Machine-learning estimates, not calculations

Within ML-DFT-r2SCAN, Fe migration by the interstitial mechanism in Al2O3 (C2/m) (θ-phase, charge +2) is found to have a migration barrier of 0.55 eV. Within ML-predicted DFT-HSE06, Si-vacancy-assisted migration of Si-site vanadium in SiC (F-43m) (3C, +1 charge state) is found to have a migration barrier of 5.39 eV.